Surrogate-model predictions

trigonal SrMg2Bi2(10-11)/cubic Xe(111)
functional: ML-estimated r²SCAN+rVV10
work of separation: 0.2 J/m²

α-SrTa2O6(100)/double perovskite Ca3WO6(010)
functional: ML-estimated r²SCAN+rVV10
work of separation: 2.5 J/m²

P4/mmm NbIr(101) on P-3m1 SnS2(0001)
functional: ML-estimated r²SCAN+rVV10
remark: this method failed a lab check: work of separation
work of separation: 2.5 J/m²

hexagonal BN(0001)/chalcopyrite CaGeN2(110)
functional: ML-estimated r²SCAN+rVV10
work of separation: 0.6 J/m²

monoclinic HgCdO2(100)/orthorhombic CaSO4(001)
functional: ML-estimated r²SCAN+rVV10
work of separation: 0.5 J/m²

orthorhombic SrNbO3(100)/tetragonal CuAl2(101)
functional: ML-estimated r²SCAN+rVV10
work of separation: 1.8 J/m²

tetragonal V3B2(110)/rhombohedral BiI3(01-12)
functional: ML-estimated r²SCAN+rVV10
remark: this method failed a lab check: work of separation
work of separation: 2.6 J/m²

trigonal Ti2O(0001)/rhombohedral B13C2(0001)
functional: ML-estimated r²SCAN+rVV10
work of separation: 6.1 J/m²

tetragonal NbAs(001)/fcc Rh(111)
functional: ML-estimated r²SCAN+rVV10
work of separation: 5.6 J/m²

tetragonal CuAl2(110)/cubic KZnF3(100)
functional: ML-estimated r²SCAN+rVV10
remark: this method failed a lab check: work of separation
work of separation: 1.3 J/m²

AlB2-type YbSi2(11-20)/cubic Mo3Ge(100)
functional: ML-estimated r²SCAN+rVV10
work of separation: 3 J/m²

tetragonal NbAs(001)/tetragonal Zr3GeO8(101)
functional: ML-estimated r²SCAN+rVV10
remark: this method failed a lab check: work of separation
work of separation: 2.3 J/m²

hexagonal Pt2B(0001)/cubic ScB12(110)
functional: ML-estimated r²SCAN+rVV10
work of separation: 4.1 J/m²

cubic ScPd3(110)/bcc W(111)
functional: ML-estimated r²SCAN+rVV10
work of separation: 4.7 J/m²

hexagonal Hf5Al3N(0001)/tetragonal Ag2BaGeS4(100)
functional: ML-estimated r²SCAN+rVV10
remark: this method failed a lab check: work of separation
work of separation: 2.2 J/m²

hexagonal BaAg5(10-10)/chalcopyrite AgGaTe2(110)
functional: ML-estimated r²SCAN+rVV10
remark: this method failed a lab check: work of separation
work of separation: 1.4 J/m²

hexagonal WC(10-11)/hexagonal Hf(10-10)
functional: ML-estimated r²SCAN+rVV10
work of separation: 4.8 J/m²

wurtzite-stannite Cu2MgSiSe4(010)/wurtz-stannite Cu2HgSiSe4(010)
functional: ML-estimated r²SCAN+rVV10
work of separation: 0.6 J/m²

hcp Tl(10-10)/tetragonal YB4(001)
functional: ML-estimated r²SCAN+rVV10
work of separation: 1.5 J/m²

cubic Ir(100)/orthorhombic Y3Ge4(001)
functional: ML-estimated r²SCAN+rVV10
work of separation: 4.3 J/m²

cubic ScPt(110)/monoclinic Nb2Se(001)
functional: ML-estimated r²SCAN+rVV10
work of separation: 1.6 J/m²

B-ended MoB2(0001) (rhombohedral MoB2 type)–Sb(0001) interface
functional: ML-estimated r²SCAN+rVV10
remark: this method has passed no lab check, and failed one on pairs that react
work of separation: 0.8 J/m²

orthorhombic Ni2Ge(001)/wurtzite-derived Mg2PN3(100)
functional: ML-estimated r²SCAN+rVV10
remark: this method failed a lab check: work of separation
work of separation: 1.7 J/m²

cubic HfN(100)/cubic MgTe2(100)
functional: ML-estimated r²SCAN+rVV10
remark: this method failed a lab check: work of separation
work of separation: 1.3 J/m²

I4/mcm Mo5Si3(100) on Fm-3m BaSe(100)
functional: ML-estimated r²SCAN+rVV10
remark: this method failed a lab check: work of separation
work of separation: 1.1 J/m²

N-ended TaN(0001) (tungsten carbide structure)–La(001) interface
functional: ML-estimated r²SCAN+rVV10
remark: this method has passed no lab check, and failed one on pairs that react
work of separation: 5.3 J/m²

cubic TiIr3(110)/hexagonal Hf5Si3(10-10)
functional: ML-estimated r²SCAN+rVV10
work of separation: 6.1 J/m²

cubic La(110)/cubic ErNiSb(110)
functional: ML-estimated r²SCAN+rVV10
remark: this method failed a lab check: work of separation
work of separation: 2.2 J/m²

cubic ScAuSn(110)/cubic MgAl2O4(110)
functional: ML-estimated r²SCAN+rVV10
work of separation: 1.3 J/m²

P-3m1 CaMg2N2(0001) on P4/nmm LiOH(001)
functional: ML-estimated r²SCAN+rVV10
work of separation: 0.6 J/m²

Fm-3m InTe(110) on Fm-3m PbSe(110)
functional: ML-estimated r²SCAN+rVV10
remark: this method failed a lab check: work of separation
work of separation: 0.9 J/m²

hexagonal ZrNi3(0001)/cubic FeRh(100)
functional: ML-estimated r²SCAN+rVV10
work of separation: 4.1 J/m²